According to ML-DFT (r2SCAN), PbP₂O₄ (space group P2₁/c) has a reflectance R (hν < E_g) of 0.096.
According to ML-r2SCAN and r2SCAN+rVV10, CuYBaTe₂S (space group Cmcm) has a reflectance R (hν < E_g) of 0.224.
At the ML-r2SCAN+U and HSE06 level, CuCdV4O12 (space group C2) shows a reflectance R (hν < E_g) of 0.109.
At the ML-hybrid DFT (HSE06) level, HgC₁₀N₂H₈Br₂ (space group Cmmm) shows a reflectance R (hν < E_g) of 0.086.
At the ML-r2SCAN and r2SCAN+rVV10 level, MgSrBaAsP (space group Cmc2₁) shows a reflectance R (hν < E_g) of 0.216.
At the ML-r2SCAN+U and HSE06 level, CrMnSc₂O₆ (space group P2₁/c) shows a reflectance R (hν < E_g) of 0.146.
At the ML-hybrid DFT (HSE06) level, Ra3TeSe2 (space group P-3m1) shows a reflectance R (hν < E_g) of 0.138.
At the ML-r2SCAN and r2SCAN+rVV10 level, Sn₅CdONH₅Cl₂ (space group C2/c) shows a reflectance R (hν < E_g) of 0.175.
According to ML-DFT (r2SCAN), V₂BaGeO₈ (space group P-3) has a reflectance R (hν < E_g) of 0.097.
According to ML-hybrid DFT (HSE06), Sr3GeO4(O2) (space group R-3c) has a reflectance R (hν < E_g) of 0.080.
According to ML-DFT (r2SCAN), MgNb₂O₁₁P₂ (space group R-3c) has a reflectance R (hν < E_g) of 0.103.
According to ML-hybrid DFT (HSE06), AlSi₂As (space group I-42d) has a reflectance R (hν < E_g) of 0.277.